Approximate values: calculated results with some random noise added.

We report the approximate HSE06 binding energy Eb (> 0 is attractive) for neutral defects for As on N's site next to F on N's site in wurtzite GaN (P63mc) as 1.2 eV.
If approximate HSE06 is used for the Hf_Y–Ca_Y complex in C-type Y2O3, the resulting binding energy Eb (> 0 is attractive) for neutral defects is 4.5 eV.
According to approximate HSE06, the binding energy Eb (> 0 is attractive) for neutral defects for the V_Se–O_Se complex in 2H-WSe2 (P63/mmc) equals -0.01 eV.
With approximate HSE06, the binding energy Eb (> 0 is attractive) for neutral defects for the N_O–N_O complex in beta-Ga2O3 (C2/m) is about 1.6 eV.
The predicted binding energy Eb (> 0 is attractive) for neutral defects for Be on Ga's site next to Si on Ga's site in wurtzite GaN (P63mc), using approximate HSE06, is about 3.05 eV.
Our approximate HSE06 estimate of the binding energy Eb (> 0 is attractive) for neutral defects for P on Si's site next to P on Si's site in diamond cubic Si (Fd-3m) is 0.06 eV.
Result for the Li_Zn–In_Zn complex in zinc-blende ZnSe, approximate HSE06 level, binding energy Eb (> 0 is attractive) for neutral defects: 2.55 eV.
The approximate HSE06 data give the binding energy Eb (> 0 is attractive) for neutral defects for Si on Hf's site next to Zr on Hf's site in HfO2 (Pca21) as 0.39 eV.
We report the approximate HSE06 binding energy Eb (> 0 is attractive) for neutral defects for Mg on C's site next to Sn on C's site in C (Fd-3m) as 5.7 eV.
The short answer is that the approximate HSE06 binding energy Eb (> 0 is attractive) for neutral defects for P on Si's site next to P on Si's site in ZrSiO4 (I41/amd) is about 0.73 eV.
Approximate HSE06 puts the binding energy Eb (> 0 is attractive) for neutral defects for the Ti_Hf–La_Hf complex in tetragonal HfSiO4 (I41/amd) at 0.60 eV.
Density functional theory with approximate HSE06 puts the binding energy Eb (> 0 is attractive) for neutral defects for the N_O–F_O complex in zircon (ZrSiO4) at 3.81 eV.
Note that the approximate HSE06 binding energy Eb (> 0 is attractive) for neutral defects for the P_In–Cd_In complex in zinc-blende InP is about 1.9 eV.
Based on approximate HSE06, the binding energy Eb (> 0 is attractive) for neutral defects for the V_N–Li_Ga complex in wurtzite GaN (P63mc) is estimated at about 4.1 eV.
The approximate HSE06 functional places the binding energy Eb (> 0 is attractive) for neutral defects for the H_i–Ti_Hf complex in hafnon (HfSiO4) at about 3.95 eV.
